Machine-learning estimates, not calculations

| Compound | Space group | System | Functional | Energy gain upon La_Hf(-1) + Ni_Hf(0) → La_Hf–Ni_Hf(-1) [eV] |
|---|---|---|---|---|
| HfO2 | Pca21 | one Ni atom in place of a host Hf atom as a nearest neighbour of La at a site normally held by Hf | estimated HSE06 | 0.59 |